{"formula": "Pnma CoB(110) on Imma Zn2SnO4(001) [spinel (100)], fit 2", "xc": "ML-r²SCAN+rVV10 with HSE06 band edges", "remark": "this method failed a lab check", "Ec − EF at the interface [eV]": 0.27}
{"formula": "I4/mmm In(001) on Fm-3m Na3Sb(100), fit 2", "xc": "ML-r²SCAN+rVV10 with HSE06 band edges", "remark": "this method failed a lab check", "Ec − EF at the interface [eV]": 0.46}
{"formula": "Im-3m Na(110) on Fd-3m ZnGa2O4(110)", "xc": "ML-r²SCAN+rVV10 with HSE06 band edges", "remark": "this method failed a lab check", "Ec − EF at the interface [eV]": 0.48}
{"formula": "tetragonal tin(100) on B1 cadmium oxide (100)", "xc": "ML-r²SCAN+rVV10 with HSE06 band edges", "remark": "this method failed a lab check", "Ec − EF at the interface [eV]": -0.95}
{"formula": "orthorhombic zirconium digermanide (001) on cubic cadmium selenide (110), coincidence cell 2", "xc": "ML-r²SCAN+rVV10 with HSE06 band edges", "remark": "this method failed a lab check", "Ec − EF at the interface [eV]": -0.17}
{"formula": "CsCl-type HoRh(110) on chalcopyrite magnesium germanium arsenide (001)", "xc": "ML-r²SCAN+rVV10 with HSE06 band edges", "remark": "this method failed a lab check; 4f levels left out", "Ec − EF at the interface [eV]": 0.80}
{"formula": "hexagonal molybdenum phosphide (101̄1) on tetragonal Ba₂HfS₄(001)", "xc": "ML-r²SCAN+rVV10 with HSE06 band edges", "remark": "this method failed a lab check", "Ec − EF at the interface [eV]": -0.60}
{"formula": "P-6m2 ZrTe(10-10) on Pa-3 PtP2(100)", "xc": "ML-r²SCAN+rVV10 with HSE06 band edges", "remark": "this method failed a lab check", "Ec − EF at the interface [eV]": 0.85}
{"formula": "cubic TbHg(100) on orthorhombic rhodium(III) oxide (001)", "xc": "ML-r²SCAN+rVV10 with HSE06 band edges", "remark": "this method failed a lab check; 4f levels left out", "Ec − EF at the interface [eV]": 0.94}
{"formula": "D019 trititanium aluminide (101̄0) on tetragonal tellurium dioxide (100)", "xc": "ML-r²SCAN+rVV10 with HSE06 band edges", "remark": "this method failed a lab check", "Ec − EF at the interface [eV]": 1.52}
{"formula": "R-3m Bi(01-12) on P-3m1 SrMg2As2(10-11)", "xc": "ML-r²SCAN+rVV10 with HSE06 band edges", "remark": "this method failed a lab check", "Ec − EF at the interface [eV]": 1.30}
{"formula": "rhombohedral Bi₃Se₄(0001) on monoclinic scandium niobate (110)", "xc": "ML-r²SCAN+rVV10 with HSE06 band edges", "remark": "this method failed a lab check", "Ec − EF at the interface [eV]": 1.78}
{"formula": "hexagonal titanium(101̄1) on orthorhombic bismuth vanadate (010)", "xc": "ML-r²SCAN+rVV10 with HSE06 band edges", "remark": "this method failed a lab check", "Ec − EF at the interface [eV]": 0.32}
{"formula": "monoclinic niobium diarsenide (001) on rhombohedral barium hexafluorogermanate (112̄0), coincidence cell 3", "xc": "ML-r²SCAN+rVV10 with HSE06 band edges", "remark": "this method failed a lab check", "Ec − EF at the interface [eV]": 1.32}
{"formula": "hexagonal niobium nitride (101̄2) on cubic cadmium telluride (100)", "xc": "ML-r²SCAN+rVV10 with HSE06 band edges", "remark": "this method failed a lab check", "Ec − EF at the interface [eV]": 0.23}
{"formula": "face-centered cubic platinum(111) on Ca₄Y₂O(001) (I4/mmm)", "xc": "ML-r²SCAN+rVV10 with HSE06 band edges", "remark": "this method failed a lab check", "Ec − EF at the interface [eV]": 0.70}
{"formula": "hexagonal AuSn(101̄1) on cubic strontium oxide (100)", "xc": "ML-r²SCAN+rVV10 with HSE06 band edges", "remark": "this method failed a lab check", "Ec − EF at the interface [eV]": 2.25}
{"formula": "face-centered cubic aluminum(100) on orthorhombic dicalcium germanide (011)", "xc": "ML-r²SCAN+rVV10 with HSE06 band edges", "remark": "this method failed a lab check", "Ec − EF at the interface [eV]": 0.51}
{"formula": "orthorhombic dimolybdenum carbide (101) on trigonal hafnium disulfide (0001)", "xc": "ML-r²SCAN+rVV10 with HSE06 band edges", "remark": "this method failed a lab check", "Ec − EF at the interface [eV]": 0.27}
{"formula": "α-Co₂Si(001) on monoclinic arsenic telluride (001)", "xc": "ML-r²SCAN+rVV10 with HSE06 band edges", "remark": "this method failed a lab check", "Ec − EF at the interface [eV]": 0.20}
{"formula": "tetragonal Pd₄Se(001) on zircon-type hafnium silicate (101), coincidence cell 2", "xc": "ML-r²SCAN+rVV10 with HSE06 band edges", "remark": "this method failed a lab check", "Ec − EF at the interface [eV]": 4.27}
{"formula": "orthorhombic dinickel silicide (100) on K2NiF4-type Ba₂ZrS₄(001)", "xc": "ML-r²SCAN+rVV10 with HSE06 band edges", "remark": "this method failed a lab check", "Ec − EF at the interface [eV]": -0.51}
{"formula": "face-centered cubic aluminum(100) on tetragonal yttrium pyrogermanate (001)", "xc": "ML-r²SCAN+rVV10 with HSE06 band edges", "remark": "this method failed a lab check", "Ec − EF at the interface [eV]": 0.77}
{"formula": "P-3m1 SiTe2(10-10) on Pnma ThS2(100)", "xc": "ML-r²SCAN+rVV10 with HSE06 band edges", "remark": "this method failed a lab check", "Ec − EF at the interface [eV]": 0.09}